Estimates, from a fitted model

Columns: ML-estimated shear modulus [GPa]; ML-estimated volume per atom [Å^3]; ML-estimated thermal conductivity [W/(m K)]
CeS$_{4}$: 20 23.0 1.78
RbSr4H3F6: 27 17.09 1.77
Ba$_{2}$Sb$_{6}$Zn$_{7}$: 20 26.4 1.35
Sn$_{4.81}$Sb$_{7.19}$Ni$_{4}$: 42 22.8 22.3
Al$_{2}$CdNd$_{2}$O$_{7}$: 90 11.51 2.82
RuS$_{4}$Sr$_{2}$: 24 22.8 1.28
SrGa2Ge4: 29 22.2 8.9
F$_{3}$RbSr: 22 20.1 2.37
CaLi$_{2}$O$_{23}$Se$_{6}$Tb$_{6}$: 36 14.45 1.56
P6$_{3}$/mmc La$_{3}$MnO$_{2}$: 39 21.0 4.50
Fe$_{0.04}$Co$_{2}$B$_{0.96}$: 110 8.92 23.9
R3m BSe$_{0.7}$S$_{0.3}$: 37 15.78 45.1
FeMn: 80 11.99 28.2
MnGePt4C2: 49 13.49 8.4
AlCHf$_{3}$: 100 17.29 20.0
P4$_{2}$/mnm CrNbS$_{4}$: 35 18.22 4.04
P6$_{3}$/mmc AlC$_{4}$NTi$_{6}$: 150 11.33 22.5
SrNd6GeW6O30: 49 13.33 1.78
P$\bar{3}$m1 Cd$_{3}$Sb$_{1.99}$Se$_{0.01}$: 12 28.1 0.95
Bi$_{4}$K$_{2}$O$_{13}$Zn$_{6}$: 26 15.78 1.54
Ia$\bar{3}$d Mn$_{0.972}$Zn$_{1.458}$Co$_{0.47}$Ca$_{0.12}$Al$_{1.98}$Si$_{3}$O$_{12}$: 100 9.75 4.04
Be$_{1.9}$Zn$_{0.1}$SiO$_{4}$: 100 8.98 14.0
Fe$_{5}$GaP$_{2}$: 72 11.88 5.9
HfC$_{0.9186}$N$_{0.0484}$: 200 12.63 33.5